crystal & space group & method & hole mass [m_e] \\
\hline
CaGaAlO$_4$ & Cc & ML-r²SCAN+U & 6.6 \\
Sr$_2$CePaO$_6$ & P2$_1$/c & ML-r2SCAN meta-GGA & 30.5 \\